Estimated by a model fitted to DFT

When P63mc GaN(10-10) on F-43m AlAs(110) is calculated with ML-estimated r²SCAN+rVV10, the work of separation is 1.41 J/m².

When I4/mmm Pt2Si(101) on Fm-3m Pt(100) is calculated with ML-estimated r²SCAN+rVV10, the work of separation is 3.43 J/m².